amorphous 82.7SiO2·15.3SrO·2La2O3; ML-r2SCAN (remark: a learned potential made the glass); zero-frequency dielectric constant: 6.04
Sr4CaIn2Ni3 (221) surface [P4/mbm]; ML-r2SCAN; specific surface energy: 0.62 J/m²
Fe(110)/monolayer WS2 contact; ML-r²SCAN+rVV10 with HSE06 band edges (remark: this method failed a lab check); barrier height ΦBn: 0.78 eV
MnIn2O4 [Fd-3m]; ML-r²SCAN+U; mh*: 4.6 m0
NaLiEr2P4S12 [P-31c]; ML-r²SCAN+rVV10 (remark: 4f levels left out); estimated energy gap: 3.01 eV
ordered W0.5Mo0.5S2 [P-3m1], tantalum dopant on a tungsten site (Ta_W); ML-r²SCAN+rVV10 with HSE06 band edges (remark: further charges may be stable); E(0/-) - E_VBM: 0.08 eV
tetragonal TaP(001) on a rhombohedral CaCN2(01-12) substrate, coincidence cell 2; ML-r²SCAN+rVV10 (remark: this method failed a lab check); ideal work of separation (W_sep): 1.45 J/m²
titanium [P63/mmc], single rhodium impurity atom; ML-r2SCAN; enthalpy of solution from the pure element: -0.89 eV
crystalline Ni3Rh/a-ZrO2 gate stack; ML-r2SCAN (remark: a learned potential made the glass); ideal work of separation with unrelaxed surfaces: 1.53 J/m²
V5Si3/AlN(000-1); ML-r²SCAN with HSE06 band edges (remark: this method failed a lab check); barrier height ΦBn: 2.56 eV
AsIn2Se4 [P4/nnc], interstitial hydrogen (H_i); ML-HSE06 (remark: further charges may be stable); E(+/0) - E_VBM: 1.23 eV
Ce4SiS2 [Cmcm]; ML-r2SCAN; shear elastic modulus: 33.3 GPa